All results below come from a machine-learned surrogate that estimates what the named method would give; none is a calculation or measurement. Some random noise has been added.

For the relaxed work of separation for Ir (111) in contact with HfO$_2$ (110) (polar orthorhombic hafnia type) across an interface containing 2.7 H atoms per square nanometre (remark: not checked against measurements), the ML-r2SCAN value is 1.0 J m⁻².
The binding energy Eb (energy cost of separating the pair) for neutral pair from neutral constituents for the (Ta_{Si} + O_{i}) complex in zincblende Si0.5Ge0.5 (alloy with ordered site occupancy), according to ML-HSE06, is 1.6 eV.
With exchange and correlation described by ML-HSE06, the binding energy of the added interstitial for an interstitial C atom added to a cluster of three Sn substituted next to a vacancy in germanium (remark: all defects neutral) is 4.03 eV.
Our ML-r2SCAN estimate of the interface segregation energy for PdSi on Si (110) with the As_Si substitutional defect at the interface (remark: an idealized interface) is -0.95 eV.
The predicted interface segregation energy (lowest-energy interface site minus semiconductor bulk site) for the Zr/Si (111) heterointerface hosting a single Zn interstitial (remark: an idealized interface), using ML-r2SCAN, is -2.2 eV.
The short answer is that the ML-HSE06 neutral-pair binding energy (positive when the pair is more stable than its separate neutral parts) for MoSe$_2$ monolayer with Fe on the Mo sublattice sitting right next to one Na atom in place of a host Mo atom is 1.1 eV.
Turning to the Al_W substitutional defect paired with an adsorbed S atom at nearest-neighbour distance in WSe$_2$ monolayer, the ML-HSE06 binding energy (drop in energy from two distant neutral defects to one neutral pair) amounts to 0.3 eV.
Note that the ML-r2SCAN segregation energy per atom (most stable interface position minus a position inside the semiconductor) for the Al interstitial at the buried interface of Zr$_2$Rh-covered Ge (111) (remark: an idealized interface) is about -2.6 eV.
Method: ML-HSE06; property: complex binding energy (neutral pair from neutral constituents, energy released on pairing); structure: the vacancy-Cr pair (V_Si–Cr_Si) in Si-I; value: 2.2 eV.
With the ML-r2SCAN functional, the impurity-modified work of separation for Rh (111)/FeB-structured TiSi (110) with 3.6e14 C atoms per square centimetre between film and substrate (remark: not checked against measurements) works out to about 3.7 J m⁻².
Estimated pairing energy (energy released on pairing) for neutral defects for a barium atom occupying a boron lattice site next to a nickel atom occupying a boron lattice site in hexagonal BN (ML-HSE06): about 1.82 eV.
The short answer is that the ML-HSE06 neutral-interstitial binding energy for Ge containing an extra Co atom between lattice sites attached to the dopant-decorated vacancy C4V is 1.8 eV.
For amorphous In$_{0.8}$Nb$_{0.2}$O$_{1.7}$ on Si (100) with Sb at a site normally held by Si at the interface (remark: an idealized interface; a learned potential made the glass), the interface segregation energy at the ML-r2SCAN level of theory is about -0.6 eV.
